Crystal & Space group & System & Method & Remark & Result \\
\hline
ScPt2IrGe & P4/mmm & - & ML-DFT (r2SCAN) & - & ΔH$_f$ -0.77 eV per atom \\
junction between AlAs and In$_{0.4375}$Al$_{0.4375}$Ga$_{0.125}$P, pseudomorphic on GaAs(001) & - & - & ML-HSE06 + spin-orbit coupling & this method failed a lab check & E$_v$(first layer) - E$_v$(second layer) 0.18 eV \\
amorphous La$_{0.9}$Hf$_{0.1}$S$_{1.13}$N$_{0.28}$/4H-SiC & - & - & ML-r²SCAN with hybrid band edges & a learned potential made the glass; this method failed a lab check & electron injection barrier -0.07 eV \\
SrPt$_{10}$P$_6$ & Pnma, no. 62 & (210) surface plane & ML-RPBE & - & RPBE ΔE$_{ads}$(*O) 0.11 eV \\